Within ML-r2SCAN with hybrid band edges, the a-Ho0.8Ta0.2O1.7/1L WSe2 heterojunction (remark: a learned potential made the glass; this method failed a lab check; 4f levels left out) is found to have an electron barrier of 2.40 eV.
the a-La0.7Mg0.3O1.35/SiGe heterojunction was studied in ML-r2SCAN with hybrid band edges (remark: a learned potential made the glass; this method failed a lab check), where its electron barrier equals 2.24 eV.
the a-Sc2Zn2O5/GaN heterojunction was studied in ML-r2SCAN with hybrid band edges (remark: a learned potential made the glass; this method failed a lab check), where its electron barrier equals 0.70 eV.
the a-La2O3/1L WSe2 heterojunction was studied in ML-r2SCAN with hybrid band edges (remark: a learned potential made the glass; this method failed a lab check), where its electron barrier equals 3.08 eV.
the a-Ba0.6Hf0.4O1.4/InAs heterojunction was studied in ML-r2SCAN with hybrid band edges (remark: a learned potential made the glass; this method failed a lab check), where its electron barrier equals 3.07 eV.
amorphous NdTaO4 on GaAs was studied in ML-r2SCAN with hybrid band edges (remark: a learned potential made the glass; this method failed a lab check; 4f levels left out), where its electron barrier equals 1.77 eV.
the a-LuTaO4/4H-SiC heterojunction was studied in ML-r2SCAN with hybrid band edges (remark: a learned potential made the glass; this method failed a lab check), where its electron barrier equals 0.37 eV.
the a-Si0.8Y0.2O1.9/GaAs heterojunction was studied in ML-r2SCAN with hybrid band edges (remark: a learned potential made the glass; this method failed a lab check), where its electron barrier equals 3.38 eV.
Within ML-r2SCAN with hybrid band edges, the a-Si0.8P0.2O1.9/4H-SiC heterojunction (remark: a learned potential made the glass; this method failed a lab check) is found to have an electron barrier of 3.58 eV.
amorphous Ta0.7Ca0.3O1.25N0.53 on monolayer WSe2 was studied in ML-r2SCAN with hybrid band edges (remark: a learned potential made the glass; this method failed a lab check), where its electron barrier equals 0.87 eV.
the a-Nb0.9Hf0.1O2.45/Si heterojunction was studied in ML-r2SCAN with hybrid band edges (remark: a learned potential made the glass; this method failed a lab check), where its electron barrier equals 0.21 eV.
Within ML-r2SCAN with hybrid band edges, the a-Mg0.9Tm0.1O1.05/4H-SiC heterojunction (remark: a learned potential made the glass; this method failed a lab check; 4f levels left out) is found to have an electron barrier of -0.17 eV.
Within ML-r2SCAN with hybrid band edges, the a-TbLaO3/InGaAs2 heterojunction (remark: a learned potential made the glass; this method failed a lab check; 4f levels left out) is found to have an electron barrier of 2.61 eV.
the a-Sc0.9As0.1O1.6/GaN heterojunction was studied in ML-r2SCAN with hybrid band edges (remark: a learned potential made the glass; this method failed a lab check), where its electron barrier equals 1.81 eV.
Within ML-r2SCAN with hybrid band edges, the a-Ba0.8Sc0.2O1.1/GaN heterojunction (remark: a learned potential made the glass; this method failed a lab check) is found to have an electron barrier of 1.04 eV.
the a-Al0.7Hf0.3O1.41P0.16/GaN heterojunction was studied in ML-r2SCAN with hybrid band edges (remark: a learned potential made the glass; this method failed a lab check), where its electron barrier equals 2.57 eV.
the a-Zr0.6Sn0.4O1.6/InGaP2 heterojunction was studied in ML-r2SCAN with hybrid band edges (remark: a learned potential made the glass; this method failed a lab check), where its electron barrier equals 0.50 eV.
the a-La0.7Nb0.3O1.8/GaN heterojunction was studied in ML-r2SCAN with hybrid band edges (remark: a learned potential made the glass; this method failed a lab check), where its electron barrier equals 1.59 eV.
the a-GaPO4/1L WS2 heterojunction was studied in ML-r2SCAN with hybrid band edges (remark: a learned potential made the glass; this method failed a lab check), where its electron barrier equals 1.19 eV.
Within ML-r2SCAN with hybrid band edges, the a-ErO0.91N0.39/4H-SiC heterojunction (remark: a learned potential made the glass; this method failed a lab check; 4f levels left out) is found to have an electron barrier of -0.38 eV.
the a-Hf0.7Si0.3O2/Ga2AsSb heterojunction was studied in ML-r2SCAN with hybrid band edges (remark: a learned potential made the glass; this method failed a lab check), where its electron barrier equals 2.94 eV.
the a-Al0.8Si0.2O1.6/1L WS2 heterojunction was studied in ML-r2SCAN with hybrid band edges (remark: a learned potential made the glass; this method failed a lab check), where its electron barrier equals 1.89 eV.
Within ML-r2SCAN with hybrid band edges, the a-Si0.7Hf0.3O1.71N0.19/Ge heterojunction (remark: a learned potential made the glass; this method failed a lab check) is found to have an electron barrier of 3.62 eV.
Within ML-r2SCAN with hybrid band edges, the a-Al0.6Hf0.4O1.46P0.16/4H-SiC heterojunction (remark: a learned potential made the glass; this method failed a lab check) is found to have an electron barrier of 1.22 eV.